Task: estimate the ML-r2SCAN meta-GGA result for antimony orthophosphate in P2₁/m, #11.
Answer: bulk modulus 38.2 GPa

Task: estimate the ML-r²SCAN+rVV10 result for Ga2AlAsSe2S in Cm.
Answer: bulk modulus 47.2 GPa

Task: estimate the ML-r2SCAN meta-GGA result for crystalline Zr₃TaN₄/a-ZrO₂ (remark: a learned potential made the glass).
Answer: unrelaxed work of separation 1.98 J/m²

Q: What does ML-r2SCAN meta-GGA give for CaGe on 4H-SiC(000-1)?
A: The interface energy is 1.77 J/m².